Calculated results with some random noise added

approximate DFT-r2SCAN gives Mn diffusing interstitially in rhombohedral AlLaO<sub>3</sub> (space group R-3c) (rhombohedral, q = 0, unpaired electrons: 1) a [1 2 -1] migration barrier of 2.25 eV.